ML-r2SCAN+rVV10 predicts that rhombohedral La4Ti3O12 (10-14) deposited on hexagonal NbB2 (0001), lattice match 3 has a closest atomic contact across the interface of 2.03 Å. ML-r2SCAN+rVV10 gives cubic LaP (100) deposited on orthorhombic AlGaN2 (010) [wurtzite (10-10)] a closest atomic contact across the interface of 2.41 Å. ML-r2SCAN+rVV10 gives cubic GaP (110) deposited on cubic Ca (100) a closest atomic contact across the interface of 2.71 Å. ML-r2SCAN+rVV10 gives tetragonal TiAl (110) deposited on orthorhombic Sr2In2O5 (100) a closest atomic contact across the interface of 1.80 Å. ML-r2SCAN+rVV10 gives I41/amd MoB(001) on Fm-3m BaO(100) a closest atomic contact across the interface of 2.08 Å. ML-r2SCAN+rVV10 predicts that P42/nmc Zn3P2(100) on P-4m2 InGaAs2(100) [zincblende (110)], fit 3 has a closest atomic contact across the interface of 2.35 Å. ML-r2SCAN+rVV10 gives cubic NaF (100) deposited on rhombohedral NaInSe2 (10-14) a closest atomic contact across the interface of 2.34 Å. ML-r2SCAN+rVV10 gives cubic TiN (100) deposited on cubic BaSnO3 (100), lattice match 2 a closest atomic contact across the interface of 1.97 Å. ML-r2SCAN+rVV10 gives Pm-3m CuAu3(110) on P41212 MgAs4(100) a closest atomic contact across the interface of 2.40 Å. ML-r2SCAN+rVV10 predicts that monoclinic TiO (201) deposited on trigonal CaMg2As2 (10-11) has a closest atomic contact across the interface of 2.02 Å. ML-r2SCAN+rVV10 predicts that Fm-3m Mg2Si(110) on P-31c Ti3O(0001) has a closest atomic contact across the interface of 2.58 Å. ML-r2SCAN+rVV10 predicts that trigonal IrGe4 (0001) deposited on tetragonal ScPO4 (110) has a closest atomic contact across the interface of 2.00 Å. ML-r2SCAN+rVV10 predicts that cubic VTc (111) deposited on hexagonal ZrNi3 (0001) has a closest atomic contact across the interface of 2.39 Å. ML-r2SCAN+rVV10 gives cubic Al (100) deposited on orthorhombic CaZrO3 (001) a closest atomic contact across the interface of 1.83 Å. ML-r2SCAN+rVV10 gives Pnma TiSi(110) on P42/mnm TaO2(100) a closest atomic contact across the interface of 1.82 Å. ML-r2SCAN+rVV10 gives hexagonal AlN (10-10) deposited on cubic ZnGa2O4 (100) a closest atomic contact across the interface of 1.79 Å.